Estimates for ideal, clean interfaces

{"compound": "CsCl(110) (Pm-3m) grown on LaTaO4(100) (P2_1/c)", "method": "surrogate r²SCAN+rVV10", "work per unit area to separate the interface into two free surfaces [J/m^2]": 0.9}
{"compound": "NbIr3(110) (Pm-3m) grown on CdO(100) (Fm-3m)", "method": "surrogate r²SCAN+rVV10", "remark": "this method failed a lab check: work of separation", "work per unit area to separate the interface into two free surfaces [J/m^2]": 2.29}